ML-r²SCAN+rVV10 predicts that magnesium cyanamide (01-12) covered by Ba4Sb2O (001) (remark: this method failed a lab check) has a work of separation of 0.46 J/m2.